Neural-network predictions for known or invented materials (not simulated directly):

NaRu2C4N (Pbcn), Ru migration by the vacancy mechanism, path: the easiest / ML-r2SCAN on a learned potential's paths / migration energy ΔEm: 2.45 eV
orthorhombic Zr6Mn3Co6Ir28 (Cmcm) / ML-DFT (r2SCAN) / shear modulus: 139 GPa
orthorhombic YNiIr3RuW2 (Pnma) / ML-DFT (r2SCAN) / room-temperature resistivity: 53 μΩ-cm
cubic Th16Au15In16 (I-43m), Va_In (q = 0), In-rich / ML-DFT (r2SCAN) / energy of formation: 2.38 eV
orthorhombic Na4MgAl4GeO11 (Pna21) / ML-DFT (r2SCAN) / K0: 75 GPa
monolayer SnS/Rh(111) / ML-r2SCAN+rVV10 with HSE06 band edges (remark: this method failed a lab check) / electron Schottky barrier: 0.78 eV
Zn2InGa5 (Immm) / ML-DFT (r2SCAN) / E_form: 0.12 eV atom⁻¹
rhombohedral Li2ScAgSn (R-3m) / ML-DFT (r2SCAN) / room-temperature resistivity: 31.8 μΩ-cm
monoclinic SnSi (P21/m) / ML-DFT (r2SCAN) / shear modulus: 38.2 GPa
tetragonal Zn2GeSiAs4 (I-4), Ge_Si, in the growth limit that most favours this defect / ML-r2SCAN with HSE06 band edges (remark: further charges may be stable) / midgap formation energy: -0.04 eV
tetragonal Cd2TeS (I-42d), Te_Cd / ML-DD-RSH-CAM (remark: further charges may be stable) / charge-state transition level (0/1-) referenced to the VBM: 1.77 eV
GaAs–In0.0625Al0.9375As0.1875P0.8125 heterointerface (substrate: GaSb(001)) / ML-HSE06 + spin-orbit coupling (remark: this method failed a lab check) / band offset CBM(In0.0625Al0.9375As0.1875P0.8125) − CBM(GaAs): 0.33 eV
Gd3InO (Pm-3m) / ML-hybrid DFT (HSE06) / predicted band gap Eg: 0.00 eV
amorphous Co60Fe25Hf15 / ML-DFT (r2SCAN) (remark: a learned potential made the glass) / formation energy per atom: -0.03 eV atom⁻¹
tetragonal In2SeS2 (I41md), (001) surface plane / ML-DFT (r2SCAN) / VBM depth below vacuum: 5.92 eV
Pb0.5Ba0.5HfO3–Ca0.5Pb0.5Zr0.5Sn0.5O3 heterointerface (substrate: PbSnO3(001)) / an ML model of a dielectric-dependent hybrid + spin-orbit coupling (remark: this method failed a lab check) / band offset VBM(Ba0.5Pb0.5HfO3) − VBM(Ca0.5Pb0.5Zr0.5Sn0.5O3): -0.36 eV